Output of a DFT surrogate for known or invented materials (not first-principles results)

hexagonal Li9Ca3Mg2In6Ga4 (#191) by ML-r2SCAN meta-GGA → resistivity ρ at 300 K 26.4 μΩ-cm
tetragonal Zr4CuAs (#97) by ML-DFT (PBEsol) → resistivity ρ at 300 K 68 μΩ-cm
Cu3Ag2Au4 (C2/m) by ML-r2SCAN meta-GGA → resistivity ρ at 300 K 3.76 μΩ-cm
orthorhombic CdNiP (#62) by ML-r2SCAN meta-GGA → resistivity ρ at 300 K 33.8 μΩ-cm
orthorhombic BaPr2Ni2Sn (#62) by ML-r2SCAN meta-GGA → resistivity ρ at 300 K 167 μΩ-cm
AuCd-type NbPt by ML-r2SCAN meta-GGA → resistivity ρ at 300 K 15.1 μΩ-cm
orthorhombic ZrNiRhPt (#47) by ML-r2SCAN meta-GGA → resistivity ρ at 300 K 12.8 μΩ-cm
Ti4TaAl3 (P4/mmm) by ML-r2SCAN meta-GGA → resistivity ρ at 300 K 56 μΩ-cm
tetragonal Dy2NiCu3As4 (#115) by ML-r2SCAN meta-GGA → resistivity ρ at 300 K 27.1 μΩ-cm
tetragonal Ti6H2N (#136) by ML-r2SCAN meta-GGA → resistivity ρ at 300 K 38.2 μΩ-cm
rhombohedral Er2Rh3Si (#166) by ML-r2SCAN meta-GGA → resistivity ρ at 300 K 24.1 μΩ-cm
tetragonal Sr2Te2PdRh (#82) by ML-DFT (PBEsol) → resistivity ρ at 300 K 80 μΩ-cm
tetragonal NbFe2Au (#139) by ML-r2SCAN meta-GGA → resistivity ρ at 300 K 18.2 μΩ-cm
orthorhombic Y2Cd2Bi3O12 (#21) by ML-DFT (PBEsol) → resistivity ρ at 300 K 47 μΩ-cm
rhombohedral CoNi5Ge8 (#148) by ML-DFT (PBEsol) → resistivity ρ at 300 K 21.8 μΩ-cm
tetragonal Ni8Bi8SI (#75) by ML-PBEsol with spin–orbit coupling → resistivity ρ at 300 K 56 μΩ-cm
trigonal Cr3Si32Ru28W (#149) by ML-r2SCAN meta-GGA → resistivity ρ at 300 K 28.6 μΩ-cm
cubic CaRh7 (#225) by ML-r2SCAN meta-GGA → resistivity ρ at 300 K 10.8 μΩ-cm
monoclinic Ag3B2C3 (#10) by ML-r2SCAN meta-GGA → resistivity ρ at 300 K 11.6 μΩ-cm
tetragonal Sr2Cu2Al (#127) by ML-r2SCAN meta-GGA → resistivity ρ at 300 K 34.8 μΩ-cm
monoclinic V15FeGe6Ru9 (#6) by ML-r2SCAN meta-GGA → resistivity ρ at 300 K 66 μΩ-cm
hexagonal YSrSc4 (#191) by ML-r2SCAN meta-GGA → resistivity ρ at 300 K 99 μΩ-cm
rhombohedral Mn2CN (#166) by ML-DFT (PBEsol) → resistivity ρ at 300 K 44.1 μΩ-cm
SrBi3 (Pm-3m) by ML-r2SCAN meta-GGA → resistivity ρ at 300 K 47 μΩ-cm